## S9H11CdClAs6O [P-1]
ML-r2SCAN+rVV10 shifted to the HSE06 gap results
direct absorption onset at α = 1 μm⁻¹: 3.66 eV

## monoclinic UCa2Cs3S6 [C2/m]
ML-r2SCAN+rVV10 shifted to the HSE06 gap results
direct absorption onset at α = 1 μm⁻¹: 3.50 eV

## Rb$_{2}$Na$_{3}$Br$_{5}$ [C2/m, No. 12]
ML-r2SCAN+rVV10 shifted to the HSE06 gap results
direct absorption onset at α = 1 μm⁻¹: 5.31 eV

## C$_{6}$H$_{8}$Br$_{2}$N$_{2}$Pt [P2/c, No. 13]
ML-r2SCAN+rVV10 shifted to the HSE06 gap results
direct absorption onset at α = 1 μm⁻¹: 3.32 eV

## K$_{6}$Mg(SO$_{4}$)$_{4}$ [P2$_{1}$/c, No. 14]
ML-r2SCAN shifted to the HSE06 gap results
direct absorption onset at α = 1 μm⁻¹: 8.55 eV

## Pb$_{2}$(NO$_{4}$)I [P2$_{1}$/c, No. 14]
ML-r2SCAN shifted to the HSE06 gap results
direct absorption onset at α = 1 μm⁻¹: 3.84 eV

## N44H26 [P-1]
ML-r2SCAN+rVV10 shifted to the HSE06 gap results
direct absorption onset at α = 1 μm⁻¹: 4.67 eV

## C$_{10}$H$_{8}$Cl$_{2}$O$_{6}$V$_{2}$Zn [P-1, No. 2]
ML-r2SCAN+rVV10 shifted to the HSE06 gap results
direct absorption onset at α = 1 μm⁻¹: 3.57 eV

## C$_{16}$H$_{10}$N$_{4}$O$_{2}$ [P-1, No. 2]
ML-r2SCAN+rVV10 shifted to the HSE06 gap results
direct absorption onset at α = 1 μm⁻¹: 3.37 eV

## Cs$_{4}$Ba$_{4}$NaTlBr$_{14}$ [P-1, No. 2]
ML-r2SCAN+rVV10 shifted to the HSE06 gap results
direct absorption onset at α = 1 μm⁻¹: 5.03 eV

## CaAg$_{2}$HfO$_{4}$ [Aem2, No. 39]
ML-r2SCAN shifted to the HSE06 gap results
direct absorption onset at α = 1 μm⁻¹: 3.31 eV

## Nb$_{2}$O$_{4}$Cl$_{5}$ [P-1, No. 2]
ML-r2SCAN+rVV10 shifted to the HSE06 gap results
direct absorption onset at α = 1 μm⁻¹: 2.74 eV

## Zn$_{2}$HgCdSe$_{4}$ [I-42m, No. 121]
ML-r2SCAN+rVV10 shifted to the HSE06 gap results
direct absorption onset at α = 1 μm⁻¹: 1.47 eV

## C$_{2}$H$_{8}$Mo$_{3}$O$_{10}$S$_{2}$ [P2$_{1}$/c, No. 14]
ML-r2SCAN+rVV10 shifted to the HSE06 gap results
direct absorption onset at α = 1 μm⁻¹: 2.63 eV

## NiSc$_{4}$O$_{8}$ [Cmmm, No. 65]
ML-r2SCAN+U shifted to the HSE06 gap results
direct absorption onset at α = 1 μm⁻¹: 2.66 eV

## Na2Cr2O7 [C2/m]
ML-r2SCAN shifted to the HSE06 gap results
direct absorption onset at α = 1 μm⁻¹: 3.92 eV